## Cr4H5CdClN2O3 in P2_1/c
ML-r²SCAN+rVV10 results
electron effective mass: 3.4 m_0

## LiRa4Bi3O12 in Im-3m
ML-r2SCAN results
mean linear CTE at 300 K: 16.3 ppm/°C

## amorphous Ta86Ir14 oxide
ML-r²SCAN+rVV10 results
remark: a learned potential made the glass
mass density: 7.62 g cm⁻³

## RaZnH30C20N18 in P-1
ML-r²SCAN+rVV10 results
predicted energy gap: 4.99 eV